Li2PbMnF6 (R3)
functional: ML-hybrid DFT (HSE06)
estimated band gap: 5.22 eV

CsGaP2 (Pm)
functional: an ML model of an optimally tuned hybrid with spin-orbit coupling
estimated band gap: 2.09 eV

ordered Na2FeIn0.5Al0.5O4 (No. 14)
functional: ML-hybrid DFT (HSE06)
estimated band gap: 3.99 eV

Ni4Ta2O9 (No. 165)
functional: ML-GW (G0W0 from r2SCAN)
estimated band gap: 3.76 eV

NaPtAtO6 (No. 149)
functional: ML-DD-r2SCANH with spin-orbit coupling
estimated band gap: 2.39 eV

GeFe2Rh8 (C2/m)
functional: ML-hybrid DFT (HSE06)
estimated band gap: 0.00 eV

Sm12GaPb2VO24 (No. 148)
functional: ML-hybrid DFT (HSE06)
remark: 4f levels left out
estimated band gap: 2.59 eV

ordered BiSb2.5As1.5P5 (No. 5)
functional: ML-hybrid DFT (HSE06)
estimated band gap: 0.59 eV